A fitted model's guesses for possibly hypothetical materials (not first-principles results):

With an ML model of the study of a defect (r²SCAN, against HSE06's band edges), we obtain for the Tm_Bi defect in Rb3Na3Mg2AgBi3 (No. 5) (remark: further charges may be stable) a defect's formation energy in mid-gap, under the growth that favours it of 3.05 eV.
With ML-r2SCAN, we obtain for Y2PaRu2 (No. 15) a resistivity at 300 K of 173 μΩ cm.
Calculations on Lu10FeRu4O20 (I4/m) with ML-HSE06 yield a predicted band gap of 1.21 eV.
Calculations on GdB3O6 (No. 15) with ML-HSE06 yield an electronic permittivity of 2.97.
Calculations on the (0001) surface of K4MgP2 (R-3m) with ML-r2SCAN yield an ionization potential of 2.44 eV.
Calculations on a Ge0.5Si0.5O1.22N0.52/1L WS2 stack with ML-r²SCAN with hybrid band edges (remark: a learned potential made the glass; this method failed a lab check) yield an electron barrier of 1.12 eV.
With ML-r²SCAN+U, we obtain for K2VMoCl6 (Pmmn) a hole mass of 13.1 m_e.
With ML-r2SCAN, we obtain for melt-quenched amorphous Ta0.66Ca0.34O1.99 (remark: a learned potential made the glass) a static dielectric constant of 16.3.
Calculations on P63/mmc V2AlC(10-10) on R3m MoS2(0001) with ML-r²SCAN+rVV10 with HSE06 band edges (remark: this method failed a lab check) yield an electron barrier of 0.51 eV.
With ML-r²SCAN+rVV10, we obtain for the neutral V_Po defect in MgCuCoSnPo4 (No. 82) (Po-rich limit) a defect formation energy of 1.83 eV.
With ML-r²SCAN+rVV10, we obtain for a film of Mo(110) on Si-terminated FeSi-type CoSi(111) (remark: this method failed a lab check) a work of separation of 4.54 J/m².
With ML-r2SCAN, we obtain for Ca2Mg3Si4 (No. 12) a shear modulus of 37.5 GPa.
With ML-r²SCAN+rVV10, we obtain for La3AsS5Br2 (P21) a mean electron mass of 1.90 electron masses.
Calculations on amorphous As75Nb17La8 oxide with ML-r²SCAN with HSE06's shift (remark: a learned potential made the glass; this method failed a lab check) yield a predicted Tauc gap of 4.35 eV.
With an ML model of a dielectric-dependent hybrid + SOC, we obtain for SrSn0.25Ti0.75O3/KTaO3 on NdScO3(001) (remark: this method failed a lab check) a hole barrier from the first layer into the second of 0.14 eV.
Calculations on melt-quenched amorphous SiBMgOxNy (Si:B:Mg = 63:26:11, O:N = 50:50) with ML-r2SCAN (remark: a learned potential made the glass) yield a static dielectric constant of 6.33.
Calculations on melt-quenched amorphous Nb0.95Ti0.05O2.475 with ML-r²SCAN+rVV10 (remark: a learned potential made the glass) yield a density of 4.12 g/cm³.
With ML-HSE06, we obtain for ScRuNOF6 (No. 44) a predicted band gap of 3.74 eV.
Calculations on the OsO2/GaN(10-10) contact with ML-r2SCAN yield an interface energy of 0.21 J/m².
With ML-r2SCAN, we obtain for a CuRe gate on ZrO2, with 2 O/nm² at the interface (remark: a learned potential made the glass; this method failed a lab check) an effective work function of 4.36 eV.
With ML-r2SCAN, we obtain for Y2ZrIn3 (No. 123) an energy of formation of -0.52 eV per atom.
With ML-r2SCAN, we obtain for Sc5V2Si8Pt7 (Imm2) a predicted band gap of 0.00 eV.
Calculations on HfTa2Ir2CuInSn2 (No. 44) with ML-HSE06 yield a predicted band gap of 1.09 eV.
Calculations on melt-quenched amorphous Ga0.19Si0.13Te0.56Se0.12 with an ML model of a learned potential yield a density of 4.70 g/cm³.